These calculated values have been blurred a little, so none is exact

We ran approximate HSE06 on Ga on the Si site next to an O_C substitution in 4H-SiC and found that its transition level for +1/0 relative to the VBM is 3.03 eV.

We ran approximate HSE06 on an Y atom occupying a Zr site beside a Ga_Zr substitution in monoclinic ZrO2 (remark: the host may rearrange around Ga_Zr–Y_Zr(0)) and found that its E(0/-2) − E_VBM is 1.56 eV.

We ran approximate HSE06 on a nearest-neighbor pair of a Cu_i interstitial and carbon at an oxygen site in α-Al2O3 (R-3c) (remark: a level of C_O–Cu_i may be missing) and found that its +1/0 thermodynamic level below the CBM is 4.62 eV.

When the +4 state of Zr_i in hexagonal La2O3 is calculated with approximate r2SCAN, the energy barrier for diffusion (excluding formation) (within the (0 0 1) plane) is 1.52 eV.

When F on O's site next to Si on Y's site in bixbyite Y2O3 is calculated with approximate HSE06, the fixed-charge binding energy (q = +2) is 0.28 eV.

We ran approximate HSE06 on Fe on interstitial sites with charge 0 in Si2N2O (orthorhombic, unpaired electrons: 2) and found that its long-range migration barrier (along [0 0 1]) is 0.89 eV.

We ran approximate HSE06 on Zr on Al's site next to interstitial N in wurtzite AlN and found that its transition level for +2/+1 relative to the VBM is 0.96 eV.

When the B_Si-V_N pair in beta-Si3N4 (P63/m) is calculated with approximate HSE06, the binding energy (positive if they attract) (Fermi level at mid-gap) is 2.99 eV.

When a single Ga vacancy next to substitutional In on the Ga site in beta-Ga2O3 is calculated with approximate HSE06 (remark: In_Ga–v_Ga(-3) may not be converged; In_Ga–v_Ga can rearrange into a lower defect; v_Ga can rearrange into a lower defect), the binding energy with the Fermi level at the conduction band's bottom is 0.16 eV.

We ran approximate HSE06 on N on O's site in HfZrO4 (Pc) (an ordered alloy) and found that its +1/-1 level relative to the VBM is 1.99 eV.

When a complex of arsenic on the silicon site and a hydrogen interstitial in alpha-quartz SiO2 (P3221) is calculated with approximate HSE06, the reaction energy gain for As_Si(-1) + H_i(-1) → As_Si–H_i(-2) is -0.25 eV.

We ran approximate HSE06 on the V_S-V_W complex in 2H-WS2 (P63/mmc) (remark: a lower state of v_S–v_W(-1) may be missing) and found that its 0/-1 ionization level above the VBM is 0.64 eV.

We ran approximate r2SCAN on the Ru interstitial in charge state +2 in ZnO (wurtzite) (remark: At the highest saddle the closed shell isn't the lowest electronic state; If the spin changes on the way, to 4 unpaired electrons, the barrier in r2SCAN in the smaller cell could be as low as 1.13 eV; If the spin changes on the way, to 2 unpaired electrons, the barrier in r2SCAN could be as low as 1.01 eV; If the spin changes on the way, to 2 unpaired electrons, the barrier in HSE06 could be as low as 1.35 eV) and found that its energy barrier for diffusion (excluding formation) (within the (0 0 1) plane) is 2.02 eV.

When the In_Zn-V_Zn pair in zinc-blende ZnSe is calculated with approximate HSE06, the charge-neutral pair binding energy is 2.86 eV.

When the first-neighbour pair formed by one N atom in place of a host B atom and the O-on-N substitution in bulk hexagonal BN is calculated with approximate HSE06, the complex binding energy, N_B(0) + O_N(+1) → N_B–O_N(+1) is 1.06 eV.

We ran approximate HSE06 on a nearest-neighbor pair of a C_i interstitial and germanium replacing a carbon atom in diamond (remark: Ge_C–C_i(-2) may not be converged) and found that its energy of the -1/-2 transition above the valence band top is 4.97 eV.

We ran approximate r2SCAN on substitutional Cr on the Mo sublattice diffusing with a Mo vacancy in Mo (bcc) and found that its energy barrier for diffusion (excluding formation) (in all three dimensions) is 1.12 eV.

When the first-neighbour pair formed by the P_Si substitutional defect and a single S atom replacing Si in diamond cubic Si is calculated with approximate HSE06, the pair binding energy (P_Si(+1) + S_Si(0) + e⁻ → P_Si–S_Si(0)) is 1.64 eV.

We ran approximate HSE06 on the In_Ga-N_As complex in zinc-blende GaAs and found that its fixed-charge binding energy for In_Ga(0) + N_As(0) → In_Ga–N_As(0) is 0.26 eV.

When Mo on In's site next to a vacancy of In in bixbyite In2O3 is calculated with approximate HSE06 (remark: the host may rearrange around Mo_In–v_In(+3); v_In(+2) can rearrange into a lower defect; the host may rearrange around v_In(+2)), the pair binding energy for a Fermi level at the host's own trapped hole's level is -0.15 eV.

When the first-neighbour pair formed by Si substituting for B and the As_B substitutional defect in zinc-blende BAs is calculated with approximate HSE06, the ε(+2/+1) − E_V is 0.29 eV.

We ran approximate HSE06 on Sc on Hf's site next to Sn on Hf's site in baddeleyite-type HfO2 and found that its binding energy (Fermi level at the conduction band's bottom) is -0.1 eV.

We ran approximate r2SCAN on diffusing Pt interstitials, q = 0 in SiGe (ordered zinc-blende) and found that its rate-limiting migration barrier (in all three dimensions) is 0.16 eV.

We ran approximate HSE06 on a vacant Ga site paired with a V_N vacancy in wurtzite GaN and found that its binding energy with pair and constituents neutral is 3.94 eV.

We ran approximate r2SCAN on N(i) in the 0 charge state in CdTe (zinc-blende, unpaired electrons: 1) (remark: The search reached its limit of time before it had tried every likely hop, so a lower path is likelier than usual) and found that its migration barrier (in all three dimensions) is 0.99 eV.

When a complex of substitutional P on the Si sublattice and Si on the Hf site in HfSiO4 (I41/amd) is calculated with approximate HSE06, the fixed-charge binding energy for P_Si(+1) + Si_Hf(-2) → P_Si–Si_Hf(-1) is 1.52 eV.

When Ga on the Ge sublattice and B substituting for Ge on neighbouring sites in germanium is calculated with approximate HSE06, the binding energy with the Fermi level at the valence band's top is -0.1 eV.

We ran approximate r2SCAN on the -1 state of interstitial P atoms in rock-salt MgO and found that its migration barrier (in all three dimensions) is 1.25 eV.

When Sn on the In site beside substitutional Be on the In sublattice in zinc-blende InP is calculated with approximate HSE06, the binding energy of the complex formed via Be_In(-1) + Sn_In(+1) → Be_In–Sn_In(0) is 0.15 eV.

We ran approximate HSE06 on the Si_Ge substitutional defect and one H atom in an interstitial position side by side in rutile GeO2 and found that its binding energy (positive if they attract) (Si_Ge(0) + H_i(+1) → Si_Ge–H_i(+1)) is 0.25 eV.

When the -4 state of the Ca_Sc–V_Sc complex in bixbyite Sc2O3 is calculated with approximate r2SCAN (remark: The guest and the vacancy have formal charges of one sign, so they may repel, and be kept together only by the definition), the migration barrier (in all three dimensions) is 2.57 eV.

When Au migration by the interstitial mechanism in ZrSiO4 (I41/amd) (zircon-type, charge -1) is calculated with approximate r2SCAN, the activation energy for migration (along [0 0 1]) is 0.46 eV.